| Crystal | Symmetry | Functional | Result |
|---|---|---|---|
| W2Ta | I4/mmm | ML-r2SCAN meta-GGA | imaginary dielectric function ε_2 (interband only) at 0.5 eV 26.7 |
| SrGaFe2Co3Cu2 | P-3m1 | ML-r2SCAN meta-GGA | bulk resistivity × electron mean free path 17.1 ×10⁻¹⁶ Ω m² |
| Cs12ZnHgS8 | Pmm2 | ML-r2SCAN+rVV10 | density ρ 4.20 g/cm³ |
| CaZr2O5 | Pbam | ML-r2SCAN meta-GGA | electron Fröhlich coupling constant 3.68 |
| SrMgNi2Au2 | P-3m1 | ML-r2SCAN meta-GGA | imaginary dielectric function ε_2 (interband only) at 0.75 eV 31.9 |
| InMoF6 | P-1 | ML-r2SCAN+rVV10 | mean-field transition temperature T_MF 6.3 K |
| LuHfO3Br | P2_1/c | ML-r2SCAN meta-GGA | Young's modulus (Y) 107 GPa |
| Cu2Mn3Te4 | Pbcn | ML-r2SCAN meta-GGA | estimated direct band gap 0.97 eV |